Surrogate-model predictions

Q: What does ML-predicted r2SCAN+rVV10 give for TiTc(110)/ZnCl2(010) (remark: this method failed a lab check: work of separation)?
A: The work of separation W_sep is 1.52 J m⁻².

Task: estimate the ML-predicted r2SCAN+rVV10 result for P4mm BaTiO3(100) on R-3m RbHoS2(0001).
Answer: work of separation W_sep 0.44 J m⁻²

Q: What does ML-predicted r2SCAN+rVV10 give for ScAlO3(100)/AlAsO4(01-12)?
A: The work of separation W_sep is 1.79 J m⁻².

Q: What does ML-predicted r2SCAN+rVV10 give for CuAu(101) on Ti-ended Ti2AlN(0001) (211 MAX structure) (remark: this method has passed no lab check, and failed one on pairs that react)?
A: The work of separation W_sep is 4.33 J m⁻².

Q: What does ML-predicted r2SCAN+rVV10 give for ScSb(100)/TiN(100)?
A: The work of separation W_sep is 1.16 J m⁻².

Task: estimate the ML-predicted r2SCAN+rVV10 result for Fm-3m Fe3Al(100) on Pm-3m Ca3PN(100) (remark: this method failed a lab check: work of separation).
Answer: work of separation W_sep 1.86 J m⁻²

Q: What does ML-predicted r2SCAN+rVV10 give for HfB2(10-11)/Si(110) (remark: this method failed a lab check: work of separation)?
A: The work of separation W_sep is 2.82 J m⁻².

Task: estimate the ML-predicted r2SCAN+rVV10 result for CoAl(110)/PrCd(111).
Answer: work of separation W_sep 2.46 J m⁻²

Task: estimate the ML-predicted r2SCAN+rVV10 result for ilmenite-type CaSnO3(10-14)/Ba3As2O8(01-12).
Answer: work of separation W_sep 1.14 J m⁻²

Q: What does ML-predicted r2SCAN+rVV10 give for Pnnm PtGe2(010) on P63/mmc Cd(10-11)?
A: The work of separation W_sep is 1.57 J m⁻².

Task: estimate the ML-predicted r2SCAN+rVV10 result for Cr2AlC(0001)/CaCO3(10-11) (remark: this method failed a lab check: work of separation).
Answer: work of separation W_sep 0.83 J m⁻²

Q: What does ML-predicted r2SCAN+rVV10 give for SrSe(100)/GdVO4(110)?
A: The work of separation W_sep is 0.59 J m⁻².

Q: What does ML-predicted r2SCAN+rVV10 give for Nb3S4(10-10)/YScO3(100) (remark: this method failed a lab check: work of separation)?
A: The work of separation W_sep is 1.48 J m⁻².

Q: What does ML-predicted r2SCAN+rVV10 give for monoclinic MoO2(100)/ThRh3(111)?
A: The work of separation W_sep is 2.16 J m⁻².

Q: What does ML-predicted r2SCAN+rVV10 give for PtGe2(110)/t-HfO2(100) (remark: this method failed a lab check: work of separation)?
A: The work of separation W_sep is 0.83 J m⁻².

Task: estimate the ML-predicted r2SCAN+rVV10 result for Ni2In3(10-10)/Cu3Au(110).
Answer: work of separation W_sep 2.89 J m⁻²

Task: estimate the ML-predicted r2SCAN+rVV10 result for Ru5Si3(010)/Nb5Si3(100).
Answer: work of separation W_sep 4.35 J m⁻²

Task: estimate the ML-predicted r2SCAN+rVV10 result for a Hf(0001) coating on MoN-terminated MoN(11−20) (remark: this method has passed no lab check, and failed one on pairs that react).
Answer: work of separation W_sep 4.67 J m⁻²

Task: estimate the ML-predicted r2SCAN+rVV10 result for Fm-3m Co2MnSi(211) on Pmmn CuTe(001).
Answer: work of separation W_sep 1.46 J m⁻²

Q: What does ML-predicted r2SCAN+rVV10 give for LaCd(110)/LaOF(100) (remark: this method failed a lab check: work of separation)?
A: The work of separation W_sep is 1.59 J m⁻².

Task: estimate the ML-predicted r2SCAN+rVV10 result for GaAs(110)/AgI(110).
Answer: work of separation W_sep 0.39 J m⁻²

Task: estimate the ML-predicted r2SCAN+rVV10 result for YbSi2(10-11)/Ti2AlC(0001).
Answer: work of separation W_sep 3.55 J m⁻²

Task: estimate the ML-predicted r2SCAN+rVV10 result for TaP(001)/W5Si3(110).
Answer: work of separation W_sep 5.33 J m⁻²

Task: estimate the ML-predicted r2SCAN+rVV10 result for Tl2PtCl6(111)/ScVO4(100).
Answer: work of separation W_sep 0.43 J m⁻²